Estimates for ideal, clean interfaces

When P63/mmc Sc2O2S(0001) on Pnma LaYO3(100) is calculated with surrogate r2SCAN+rVV10, the work of separation is 1.3 J/m^2.

We ran surrogate r2SCAN+rVV10 on TiAl(101) bonded to YF3(111) (remark: this method failed a lab check: a work of adhesion's change between two substrates) and found that its work of separation is 0.76 J/m^2.

When tetragonal ZrS(001) grown on rock-salt NdTe(100) is calculated with surrogate r2SCAN+rVV10, the work of separation is 0.74 J/m^2.

When cubic Fe4N(110) grown on trigonal Co2AlSi2(11-20) is calculated with surrogate r2SCAN+rVV10, the work of separation is 3.45 J/m^2.

When Ag(111) bonded to B-terminated MgB2(0001) is calculated with surrogate r2SCAN+rVV10 (remark: this method has passed no lab check, and failed one on pairs that react), the work of separation is 2.75 J/m^2.

When Fd-3m YPt2(110) on I4/mmm WSi2(101) is calculated with surrogate r2SCAN+rVV10, the work of separation is 3.44 J/m^2.

When hexagonal Ti5Si3(0001) grown on rhombohedral Bi4Se3(0001) is calculated with surrogate r2SCAN+rVV10, the work of separation is 2.62 J/m^2.

When hexagonal ZrB2(11-20) grown on rhombohedral B13C2(01-15) is calculated with surrogate r2SCAN+rVV10, the work of separation is 3.74 J/m^2.